All values below are estimates from a machine-learned model of what the named method would give, not calculations or measurements. Some random noise has been added.

Here the binding energy (neutral pair relative to its separate neutral parts, positive if bound) for the nearest-neighbour pair of one Cu atom in place of a host Ge atom and the Hf-on-Ge substitution in Ge (Fd-3m) is given by ML-HSE06 as about 1.16 eV.
If ML-HSE06 is used for a pair of adjacent defects in SiGe (F-43m) comprising the Mn interstitial and substitutional Cr on the Si site, the resulting pair binding energy (energy of the isolated neutral defects minus that of the neutral pair) is 2.3 eV.
The entry for SiGe (F-43m) with the Co_i defect sitting right next to In occupying one Ge site records the ML-HSE06 pair binding energy (energy of the isolated neutral defects minus that of the neutral pair) as 1.35 eV.
If you need the overall binding energy for the vacancy-dopant cluster NAl2V in Si (remark: all defects neutral), ML-HSE06 gives about 5.08 eV.
For reference, the ML-HSE06 binding energy (drop in energy from two distant neutral defects to one neutral pair) for silicon containing the P_Si substitutional defect and substitutional W on the Si site as nearest neighbours is about 2.12 eV.
We consider the nearest-neighbour pair of a single Mn interstitial and an extra Li atom between lattice sites in SiGe, for which the ML-HSE06 binding energy (cost of moving the two defects far apart, all species neutral) is 0.7 eV.
